Estimates for ideal, clean interfaces

orthorhombic PdSi(011)/tetragonal AgYTe<sub>2</sub>(101) junction by ML-predicted r²SCAN+rVV10 (remark: this method failed a lab check: work of separation) -> interface separation energy 1.1 J/m²
tetragonal MoO<sub>2</sub>(001)/orthorhombic Sr<sub>2</sub>Ge(100) junction by ML-predicted r²SCAN+rVV10 (remark: this method failed a lab check: work of separation) -> interface separation energy 1.6 J/m²
skutterudite CoSb<sub>3</sub>(110)/cubic K<sub>2</sub>O(110) junction by ML-predicted r²SCAN+rVV10 -> interface separation energy 1.5 J/m²
orthorhombic RuSb<sub>2</sub>(110)/orthorhombic Ca<sub>2</sub>Ge(001) junction by ML-predicted r²SCAN+rVV10 -> interface separation energy 1.3 J/m²
In(101) deposited on TaC(110) by ML-predicted r²SCAN+rVV10 (remark: this method has passed no lab check, and failed one on pairs that react) -> work of interfacial separation per unit area 2.5 J/m²
rutile IrO<sub>2</sub>(110)/L10 NbIr(101) junction by ML-predicted r²SCAN+rVV10 -> interface separation energy 3.8 J/m²
K(110) deposited on OsO<sub>2</sub>(101) by ML-predicted r²SCAN+rVV10 (remark: this method has passed no lab check, and failed one on pairs that react) -> work of interfacial separation per unit area 1.2 J/m²
monoclinic TaTe<sub>2</sub>(20-1)/rhombohedral Bi<sub>2</sub>Te<sub>2</sub>Se(0001) junction by ML-predicted r²SCAN+rVV10 (remark: this method failed a lab check: work of separation) -> interface separation energy 0.3 J/m²
hexagonal Ti<sub>2</sub>AlC(0001)/tetragonal NbPd<sub>3</sub>(112) junction by ML-predicted r²SCAN+rVV10 -> interface separation energy 4.6 J/m²
TiSi<sub>2</sub>(001) (Fddd)/β-PbF<sub>2</sub>(111) junction by ML-predicted r²SCAN+rVV10 (remark: this method failed a lab check: work of separation) -> interface separation energy 1.2 J/m²
cubic V<sub>3</sub>Si(100)/hexagonal Co(10-11) junction by ML-predicted r²SCAN+rVV10 -> interface separation energy 4.5 J/m²
fluorite-type PrH<sub>2</sub>(110)/pyrite-type PdSb<sub>2</sub>(100) junction by ML-predicted r²SCAN+rVV10 -> interface separation energy 1.5 J/m²
B2 HoRh(110)/fcc Au(111) junction by ML-predicted r²SCAN+rVV10 -> interface separation energy 2.8 J/m²
La(111) on LaInO3(001) (orthorhombic perovskite structure) by ML-predicted r²SCAN+rVV10 (remark: this method failed a lab check: a work of adhesion's change between two substrates) -> work of interfacial separation per unit area 3 J/m²
tetragonal MnIr(110)/cubic BaZrO<sub>3</sub>(100) junction by ML-predicted r²SCAN+rVV10 (remark: this method failed a lab check: work of separation) -> interface separation energy 1.6 J/m²
R-3m PtCoO2(01-12) on P63mc AlN(0001)B by ML-predicted r²SCAN+rVV10 (remark: this method failed a lab check: work of separation) -> interface separation energy 2.2 J/m²
monoclinic TaTe<sub>2</sub>(20-1)/rhombohedral KHoS<sub>2</sub>(10-14) junction by ML-predicted r²SCAN+rVV10 (remark: this method failed a lab check: work of separation) -> interface separation energy 0.4 J/m²
α-Ti<sub>2</sub>Se(110)/δ-Ni<sub>2</sub>Si(100) junction by ML-predicted r²SCAN+rVV10 -> interface separation energy 3.8 J/m²
TiSi<sub>2</sub>(001) (Fddd)/tetragonal CoSn<sub>2</sub>(101) junction by ML-predicted r²SCAN+rVV10 -> interface separation energy 2.2 J/m²
Pbcn Mo2C(010) on Pm-3m TbHg(110) by ML-predicted r²SCAN+rVV10 -> interface separation energy 3.3 J/m²
SiO<sub>2</sub>(110) (I-42d)/trigonal BeF<sub>2</sub>(10-11) junction by ML-predicted r²SCAN+rVV10 -> interface separation energy 2 J/m²
CsCl-type SmRh(100)/orthorhombic W<sub>2</sub>C(010) junction by ML-predicted r²SCAN+rVV10 -> interface separation energy 4.7 J/m²
rhombohedral NiS(11-20)/M'-GdTaO<sub>4</sub>(001) junction by ML-predicted r²SCAN+rVV10 (remark: this method failed a lab check: work of separation) -> interface separation energy 0.6 J/m²
cubic RhSi(110)/CsCl-type NdZn(111) junction by ML-predicted r²SCAN+rVV10 -> interface separation energy 2.9 J/m²
Pnnm Pd2B(010) on Fm-3m NbN(100) by ML-predicted r²SCAN+rVV10 -> interface separation energy 1.9 J/m²
B2 TbMg(100)/orthorhombic LaRh(010) junction by ML-predicted r²SCAN+rVV10 -> interface separation energy 1.4 J/m²
Tl(0001) on ThO2(110) (fluorite structure) by ML-predicted r²SCAN+rVV10 (remark: this method failed a lab check: a work of adhesion's change between two substrates) -> work of interfacial separation per unit area 0.6 J/m²
antiperovskite Ti<sub>3</sub>AlN(110)/orthorhombic P<sub>2</sub>O<sub>5</sub>(100) junction by ML-predicted r²SCAN+rVV10 (remark: this method failed a lab check: work of separation) -> interface separation energy 3.4 J/m²
P63mc AlN(11-20) on P21/m TiS3(001) by ML-predicted r²SCAN+rVV10 -> interface separation energy 0.4 J/m²
tetragonal Sn(110)/cubic GeTe(111) junction by ML-predicted r²SCAN+rVV10 (remark: this method failed a lab check: work of separation) -> interface separation energy 0.7 J/m²
Aem2 Ta3S2(010) on P-6m2 ZrTe(10-10) by ML-predicted r²SCAN+rVV10 -> interface separation energy 0.3 J/m²
hexagonal Ru(10-10)/δ-UO<sub>3</sub>(100) junction by ML-predicted r²SCAN+rVV10 (remark: this method failed a lab check: work of separation) -> interface separation energy 1.8 J/m²